Output of a DFT surrogate (not simulated directly)

With ML-HSE06, we obtain for N on O's site in BiGaO3 (space group R-3) (remark: further charges may be stable) a transition level above valence band (0/-1) of 1.5 eV.

With an ML model of the study of adsorption in HSE06 (starting from r2SCAN's structures), we obtain for the (111) surface of Zn2FeSi (space group Fm-3m) an adsorption energy of F by HSE06 of -0.8 eV.